Within ML-HSE06, Co1 F3 Sn3 (211) (No. 221) (from the bulk band edges) is found to have an E_vac − E_VBM of 5.10 eV.

Within ML-r²SCAN, Ba2 O6 Sr1 U1 (No. 225) (300 K) is found to have a lattice thermal conductivity without isotope scattering of 1.75 W/m-K.

Sc on Ba's site in Ba2SnO4 (I4/mmm) was studied in ML-DD-RSH-CAM (remark: further charges may be stable), where its (+/0) charge transition level above the VBM equals 5.31 eV.

Within ML-r²SCAN, Cu1 La1 O6 Sb1 Sr1 (No. 43) is found to have a static dielectric constant ε_0 of 18.6.

Within ML-r²SCAN, Ge1 Mg15 S8 Se8 (No. 42) is found to have a predicted E_g of 2.12 eV.

Within ML-HSE06, Bi1 S6 Sc3 (10-1) (No. 11) (from the bulk band edges) is found to have an E_vac − E_VBM of 6.10 eV.

amorphous Nd0.7Al0.3O1.5 on monolayer MoS2 was studied in ML-r²SCAN with hybrid band edges (remark: a learned potential made the glass; this method failed a lab check; 4f levels left out), where its conduction band discontinuity ΔE_c (positive if higher in the insulator) equals 3.49 eV.

Within ML-HSE06, Na4 O12 Pr1 V1 W2 (No. 6) (remark: 4f levels left out) is found to have a predicted E_g of 4.62 eV.

Within ML-HSE06 on a learned potential's paths, migration of the selenium interstitial in Mg1 Se8 Zn7 (No. 147) (path: the easiest) is found to have a migration energy barrier of 0.40 eV.

Within ML-HSE06 + SOC, the In0.125Ga0.875P0.75Sb0.25/Al0.0625Ga0.9375As0.6875Sb0.3125 interface grown on GaAs(001) (remark: this method failed a lab check) is found to have a valence band discontinuity ΔE_v (positive if higher in the first layer) of -0.36 eV.

Within ML-r²SCAN, a-Fe-Zr (22 at.% Zr, balance Fe) (remark: a learned potential made the glass; the modulus is about 15% above a fully relaxed glass's) is found to have a modulus of elasticity of 118 GPa.

Within ML-r²SCAN, the (100) surface of Sc2Ti2O7 (Pnma) is found to have a surface energy γ of 1.06 J m-2.

Within ML-r²SCAN+rVV10 with HSE06 band edges, the trigonal HfTe2(0001)/trigonal Ge2Sb2Te5(0001) contact (remark: this method failed a lab check) is found to have a φ_Bn of 0.36 eV.

Within ML-r²SCAN with HSE06 band edges, a missing oxygen atom in CaB2O4 (calcium metaborate) (No. 4) (remark: further charges may be stable) is found to have a (+/0) charge transition level above the VBM of 4.02 eV.

A native rubidium interstitial in Dy1 Rb1 S2 (No. 166) was studied in ML-HSE06 (remark: further charges may be stable; 4f levels left out), where its (+/0) charge transition level above the VBM equals 3.18 eV.

Within ML-HSE06, C10H26Ni3S4O20P4 (No. 2) is found to have a predicted E_g of 3.96 eV.